Estimates for ideal, clean interfaces

Formula	Functional	Remark	Ideal work of separation [J/m^2]
Cmcm ZrSi2(001) on I-42d CuBSe2(110)	surrogate r²SCAN+rVV10	this method failed a lab check: work of separation	0.98
F-43m SiC(110) on F-43m GaSb(110)	surrogate r²SCAN+rVV10	-	1.84
B2 SmRh(110) on trigonal La2O3(01-11)	surrogate r²SCAN+rVV10	this method failed a lab check: work of separation	1.43
Fd-3m LaRu2(100) on F-43m GaN(110)	surrogate r²SCAN+rVV10	this method failed a lab check: work of separation	2.53
P63/mmc Ru(0001) on P-3m1 SrZn2P2(0001)	surrogate r²SCAN+rVV10	this method failed a lab check: work of separation	2.41
tetragonal Ni2B(110) on fcc Cu(110)	surrogate r²SCAN+rVV10	-	4.08
face-centered cubic Rh(111) on full-Heusler Co2FeAl(110)	surrogate r²SCAN+rVV10	-	4.81
Cmcm ZrGe2(010) on F-43m AlP(110)	surrogate r²SCAN+rVV10	this method failed a lab check: work of separation	1.78
tetragonal PdHg(101) on trigonal IrGe4(10-11)	surrogate r²SCAN+rVV10	-	1.84
cubic InAs(100) on tetragonal AgGaSe2(101)	surrogate r²SCAN+rVV10	-	0.83
cubic TmAu(110) on trigonal CaI2(0001)	surrogate r²SCAN+rVV10	this method failed a lab check: work of separation	0.44
tetragonal TeO2(101) on cubic LuNiSb(110)	surrogate r²SCAN+rVV10	-	1.75